Surrogate-model predictions

* hexagonal perovskite Ba5Nb4O15(0001) with a hexagonal sodium arsenide (0001) overlayer: ML-estimated r²SCAN+rVV10 work of separation 0.94 J m-2
* cubic magnesium ditelluride (100) with a cubic lutetium oxide (100) overlayer: ML-estimated r²SCAN+rVV10 work of separation 1.21 J m-2
* cubic PdCu3(110) with a tetragonal Ta2Ni(211) overlayer: ML-estimated r²SCAN+rVV10 work of separation 4.5 J m-2
* Hf(0001) on PtSi(210) (MnP structure): ML-estimated r²SCAN+rVV10 (remark: this method has passed no lab check, and failed one on pairs that react) work of separation 4.13 J m-2
* cubic NbRuSb(110) with a bcc chromium(110) overlayer: ML-estimated r²SCAN+rVV10 (remark: this method failed a lab check: work of separation) work of separation 3.71 J m-2
* P42/mnm IrO2(100) on Fm-3m Co2MnGa(111): ML-estimated r²SCAN+rVV10 work of separation 4.16 J m-2
* AlB2-type ThNi2(0001) with a tetragonal diiron boride (001) overlayer: ML-estimated r²SCAN+rVV10 work of separation 5.35 J m-2
* Ti-ended titanium silicon carbide (0001) (312 MAX structure) covered by Cu3Au(111): ML-estimated r²SCAN+rVV10 (remark: this method has passed no lab check, and failed one on pairs that react) work of separation 4.05 J m-2